Learned estimates of DFT results for possibly hypothetical materials.

formula & space group & case & method & remark & result \\
\hline
ZrAu4Ga2 & R-3m & - & ML-DFT (r2SCAN) & - & shear-wave speed c$_{s}$ 1.39 km s⁻¹ \\
Au$_{5}$Sn contact on ZnSe(001) & - & - & ML-r2SCAN with HSE06 band edges & this method failed a lab check & p-type barrier height 1.12 eV \\
C$_{4}$H$_{6}$NiS$_{6}$ & P2$_{1}$/c & - & ML-r2SCAN+rVV10 & - & highest LO phonon frequency at Γ 2921 cm⁻¹ \\
Y$_{6}$SbP$_{3}$S$_{2}$ & C2/m & - & ML-DFT (r2SCAN) & - & hyperbolic window width 0.000 eV \\
Cu$_{2}$CdSnTe$_{3}$S & Cm & N$_{\mathrm{Te}}$ & ML-r2SCAN with HSE06 band edges & further charges may be stable & (+/0) thermodynamic transition level below the conduction band edge 0.78 eV \\
copper tantalum oxide (CuTa$_{2}$O$_{6}$) & P2/m & - & ML-DFT (r2SCAN) & - & phonon free energy F$_{ph}$(600 K) -47 meV atom⁻¹ \\
C17H21NO & P-1 & - & ML-r2SCAN+rVV10 & - & predicted direct band gap 3.65 eV \\
Cu$_{2}$HgGeTeSe$_{3}$ & Cm & - & ML-DFT (r2SCAN) & - & mass-specific isochoric heat capacity at 298 K 0.250 J g⁻¹ K⁻¹ \\
Zr-Ga-Al compound ZrGaAl$_{5}$ & P4/mmm & - & ML-DFT (r2SCAN) & - & hyperbolic window width 0.000 eV \\
Pr$_{2}$(SeO$_{4}$)$_{3}$ & R$\bar{3}$c & - & ML-DFT (r2SCAN) & 4f levels left out & predicted energy gap including spin-orbit interaction 5.13 eV \\
Sr$_{6}$Sc$_{2}$P$_{9}$N$_{21}$ & R$\bar{3}$m & - & ML-DFT (r2SCAN) & - & electron polaron binding energy E$_{p}$ 222 meV \\
cubic LaB$_{6}$(111) contact on m-LaVO$_{4}$(010) & - & - & ML-r2SCAN+rVV10 with HSE06 band edges & this method failed a lab check & p-type barrier height 4.43 eV \\
silver iridium germanide (AgIr$_{3}$Ge$_{4}$) & Pm & - & ML-DFT (r2SCAN) & - & Im ε$_{inter}$ at ħω = 1.5 eV 16.8 \\
RbLiWS4 & I-4 & - & ML-HSE06+D3 & - & predicted energy gap including spin-orbit interaction 2.72 eV \\
Au3SnP7 & P21/m & Ga on P's site & ML-r2SCAN with HSE06 band edges & further charges may be stable & (0/−) thermodynamic transition level below the conduction band edge 0.43 eV \\
PSbSe$_{2}$ & P3m1 & - & ML-r2SCAN+rVV10 & - & interband ε$_{2}$ averaged over 800–2500 nm 4.8 \\